Estimated by a model fitted to DFT

RbAgO(101) covered by Ti₂AlN(0001) | ML-predicted r²SCAN+rVV10 (remark: this method failed a lab check: work of separation) | work per unit area to separate the interface into two free surfaces 2.9 J m-2
Ta₃B₂(111) covered by TaB₂(10-11) | ML-predicted r²SCAN+rVV10 | work per unit area to separate the interface into two free surfaces 4.49 J m-2
Pd₅B₂(100) covered by Hf₂Si(101) | ML-predicted r²SCAN+rVV10 | work per unit area to separate the interface into two free surfaces 4.27 J m-2
P63/mmc Cr2AlC(0001) on P63mc CdS(11-20) | ML-predicted r²SCAN+rVV10 (remark: this method failed a lab check: work of separation) | work per unit area to separate the interface into two free surfaces 2.4 J m-2
ScAs(100) covered by V(100) | ML-predicted r²SCAN+rVV10 | work per unit area to separate the interface into two free surfaces 2.39 J m-2
KNdS₂(0001) covered by CaAg(001) | ML-predicted r²SCAN+rVV10 (remark: this method failed a lab check: work of separation) | work per unit area to separate the interface into two free surfaces 0.36 J m-2
P21/c LaVO4(010) on I-42d MgSiAs2(110) | ML-predicted r²SCAN+rVV10 | work per unit area to separate the interface into two free surfaces 1.06 J m-2
R-3m As(0001) on I41/a CaMoO4(112) | ML-predicted r²SCAN+rVV10 (remark: this method failed a lab check: work of separation) | work per unit area to separate the interface into two free surfaces 0.37 J m-2
In(101)/VN(110) stack | ML-predicted r²SCAN+rVV10 (remark: this method has passed no lab check, and failed one on pairs that react) | reversible work per unit area to separate the interface into two free surfaces 1.87 J m-2
P63/mcm Ti5Si3(10-11) on P63/mmc Ti2InN(10-10) | ML-predicted r²SCAN+rVV10 | work per unit area to separate the interface into two free surfaces 2.45 J m-2
Pnma CsPbBr3(010) on Cmcm Sr3Sn2O7(100) | ML-predicted r²SCAN+rVV10 | work per unit area to separate the interface into two free surfaces 0.83 J m-2
P63/mmc AuSn(0001) on P-3m1 Sc2C(01-11) | ML-predicted r²SCAN+rVV10 | work per unit area to separate the interface into two free surfaces 2.39 J m-2
Pnma Sb2Se3(100) on I4/mcm Ba3TiS5(001) | ML-predicted r²SCAN+rVV10 | work per unit area to separate the interface into two free surfaces 0.51 J m-2
R-3m Y2C(0001) on Cmc21 Bi2SiO5(110) | ML-predicted r²SCAN+rVV10 (remark: this method failed a lab check: work of separation) | work per unit area to separate the interface into two free surfaces 3.45 J m-2
Sr₂PdO₃(001) covered by CaIn₂P₂(0001) | ML-predicted r²SCAN+rVV10 | work per unit area to separate the interface into two free surfaces 0.91 J m-2
Cd(0001)/Ta₃N₅(110) stack | ML-predicted r²SCAN+rVV10 (remark: this method failed its lab check) | reversible work per unit area to separate the interface into two free surfaces 0.79 J m-2
TiH₂(112) covered by TiTc(110) | ML-predicted r²SCAN+rVV10 | work per unit area to separate the interface into two free surfaces 3.86 J m-2
YVO₄(110) covered by CdBr₂(0001) [4H polytype] | ML-predicted r²SCAN+rVV10 | work per unit area to separate the interface into two free surfaces 0.22 J m-2
TbMg(100) covered by YIr₂(111) | ML-predicted r²SCAN+rVV10 | work per unit area to separate the interface into two free surfaces 3.38 J m-2
Im-3m Cs(110) on Fm-3m HoTe(100) | ML-predicted r²SCAN+rVV10 | work per unit area to separate the interface into two free surfaces 0.44 J m-2
SrTl(100) covered by ZrSi₂(001) | ML-predicted r²SCAN+rVV10 | work per unit area to separate the interface into two free surfaces 1.43 J m-2
NdGa₂(0001) covered by MgCu₂(111) | ML-predicted r²SCAN+rVV10 | work per unit area to separate the interface into two free surfaces 2.64 J m-2
Fe(110)/AlPO₄(10−12) stack | ML-predicted r²SCAN+rVV10 (remark: this method failed a lab check: a work of adhesion's change between two substrates) | reversible work per unit area to separate the interface into two free surfaces 1.43 J m-2
Fm-3m Cu(111) on Fd-3m LuRh2(100) | ML-predicted r²SCAN+rVV10 | work per unit area to separate the interface into two free surfaces 3.31 J m-2